MgAl3ZrN5 (R3m, rhombohedral), aluminum-site vacancy
functional: ML-r²SCAN with HSE06 band edges
remark: further charges may be stable
trap level Et − Ev (0/+): 0.76 eV

Al4C3(0001) [R-3m]/Au2O3(010) [Fdd2] stack
functional: ML-r²SCAN+rVV10 with HSE06 band edges
VBO (Al4C3 relative to Au2O3): 0.57 eV

YGeTiOx glass (Y:Ge:Ti = 59:35:6)
functional: ML-r²SCAN+rVV10
remark: a learned potential made the glass
formation energy E_f: -3.09 eV per atom

Ge0.71875Si0.28125/Ge0.25Si0.75 heterojunction on a (001) Si substrate
functional: ML-HSE06 + spin-orbit coupling
remark: this method failed a lab check
VBO (Si0.28125Ge0.71875 relative to Si0.75Ge0.25): 0.49 eV

In2AsP(001)/Sc2Sb interface
functional: ML-r2SCAN
interface energy E_int: -0.91 J/m2

monolayer PbI2 on NbS2
functional: ML-r²SCAN+rVV10 with HSE06 band edges
remark: this method failed a lab check
n-SBH: 1.93 eV

Ba24NiMo7O48 (P4/nmm, tetragonal), (001)-oriented surface
functional: ML-r2SCAN
surface energy per unit area: 0.52 J/m2

Sc12In8Pt5O40 (Pnma)
functional: ML-r2SCAN
predicted bandgap: 2.35 eV

La3CuO (Cmcm, orthorhombic), (010)-oriented surface
functional: ML-r2SCAN
work function φ: 2.69 eV

TiAl(101) on HfSi2(111) (C49 structure)
functional: ML-r²SCAN+rVV10
remark: this method failed a lab check
interface separation energy: 3.01 J/m2

K6Ca3Ir4O17 (I4mm)
functional: ML-r2SCAN
ΔHf: -1.66 eV per atom

Y3ZrZn4 (P4/mmm)
functional: ML-r2SCAN
shear modulus: 40.5 GPa